This document contains no calculations or measurements, only machine-learned estimates of what each named method would give. Some random noise has been added.

Density functional theory with ML-r2SCAN puts the interface segregation energy for an interface between amorphous Ta0.6Si0.4O2.3 and Si(001) containing an extra W atom between lattice sites (remark: an idealized interface; a learned potential made the glass) at 0.0 eV.
Result for interstitial Co where Sb meets SiGe(001) (remark: an idealized interface), ML-r2SCAN level, bulk-to-interface transfer energy (dopant energy at the best interface site minus that in the semiconductor): -1.37 eV.
Question: For S at an interstitial site placed at the ZrSi2 (C49)-on-Ge(111) interface (remark: an idealized interface), what is the segregation energy (dopant energy at the best interface site minus that inside the semiconductor) in ML-r2SCAN? Answer: about -1.8 eV.
As for an interstitial C atom sitting between the GdSi2 film and the Si(110) surface (remark: an idealized interface), the segregation energy (minimum dopant energy over interface sites minus its energy within the semiconductor) with ML-r2SCAN comes out at about -2.30 eV.
We report the ML-r2SCAN dopant segregation energy for vanadium at an interstitial site at the junction of NiGe and SiGe(001) (remark: an idealized interface) as -1.8 eV.
We consider substitutional P at the interface of TiN on Si(111) (remark: an idealized interface), for which the ML-r2SCAN segregation energy per atom (most stable interface position minus a position inside the semiconductor) is -0.78 eV.
The ML-r2SCAN number for the segregation energy (dopant energy at the best interface site minus that inside the semiconductor) of the Cu/Si(001) interface with one As atom in place of a host Si atom (remark: an idealized interface) is about -0.6 eV.
